crystal  symmetry  case  method  result
F impurity in Al at T = 700 K  -  -  ML-r2SCAN  free energy of segregation to grain boundaries -0.74 eV
MgWIr2  Fm-3m, No. 225  (211) surface  an ML model of the study of adsorption in HSE06+D4 (starting from r2SCAN's structures)  adsorption energy of H2O by HSE06+D4 -0.99 eV
Dy3Th2Ta  P2/c, No. 13  (121) surface  ML-r2SCAN  surface energy 1.09 J/m²
Sm2Se2(GeN2)  P-3m1, No. 164  -  ML-r2SCAN  electron effective mass 0.36 electron masses